Machine-learning estimates, not calculations

- corundum (Al2O3), Nb on Al's site next to P on Al's site: surrogate HSE06 (remark: shallow levels aren't counted) transition level below conduction band (-4/-5) 0.18 eV
- InGaZnO4 (P2/m), Y on In's site next to interstitial vanadium (V, which isn't a vacancy), an ordered alloy: ML-HSE06 hybrid DFT (remark: shallow levels aren't counted) (2+/+) defect level below the bottom of the conduction band 0.51 eV
- cubic CaF2, complex of Zn on the Ca sublattice and an extra F atom between lattice sites at nearest-neighbour separation: surrogate HSE06 (remark: shallow levels aren't counted) +1/0 level below the conduction band minimum 8.16 eV
- rhombohedral LaAlO3 (R-3c), Y on La's site next to interstitial Ni: surrogate HSE06 (remark: shallow levels aren't counted) E_C − ε(+1/0) 1.81 eV
- zinc-blende GaAs, Al_Ga-As_Ga pair: ML-estimated HSE06 (remark: shallow levels aren't counted) transition level below conduction band (+1/0) 0.55 eV
- wurtzite ZnO (P63mc), Cu replacing a Zn atom next to Nb substituting for Zn: surrogate HSE06 (remark: shallow levels aren't counted) +3/+2 transition level relative to the CBM (downward) 1.29 eV
- HfO2 (Pca21), single K interstitial adjacent to a single O vacancy: ML-estimated HSE06 (remark: shallow levels aren't counted) distance of the -1/-2 level below the conduction band 0.27 eV
- rutile SnO2, nearest-neighbour pair of substitutional Br on the O site and one Li atom in place of a host Sn atom: ML-estimated HSE06 (remark: shallow levels aren't counted) charge transition level (-1/-2) below the conduction band minimum 0.99 eV
- C (Fd-3m), Mg at a site normally held by C next to F substituting for C: surrogate HSE06 (remark: shallow levels aren't counted) +1/0 transition level relative to the CBM (downward) 3.67 eV
- bixbyite In2O3 (Ia-3), single Mo atom replacing In and one Al atom in place of a host In atom on neighbouring sites: ML-estimated HSE06 (remark: shallow levels aren't counted) ε(+2/+1) measured down from the conduction band edge 0.17 eV
- Hf0.5Zr0.5O2 in hafnia's polar orthorhombic form, with Hf and Zr in alternate (001) planes, complex of indium substituting for zirconium and nitrogen at an oxygen site: ML-HSE06 (remark: shallow levels aren't counted) transition level below conduction band (+2/+1) 3.63 eV
- cubic BN, Nb_B-Na_i complex: ML-estimated HSE06 (remark: shallow levels aren't counted) charge transition level (0/-1) below the conduction band minimum 1.02 eV
- alpha-quartz SiO2, Hf_Si-Li_Si pair: ML-HSE06 (remark: shallow levels aren't counted) charge transition level (-2/-3) below the conduction band minimum 3.27 eV
- 2H-WSe2, Mg on W's site next to a vacancy of Se: surrogate HSE06 (remark: shallow levels aren't counted) E_C − ε(-1/-2) 0.42 eV
- wurtzite GaN, first-neighbour pair formed by one Zr atom in place of a host Ga atom and Be at an interstitial site: estimated HSE06 (remark: shallow levels aren't counted) +3/+1 level below the conduction band minimum 0.39 eV
- zinc-blende ZnS, Sc on Zn's site next to Zn on S's site: estimated HSE06 (remark: shallow levels aren't counted) CBM-referenced depth of ε(+5/+3) 3.34 eV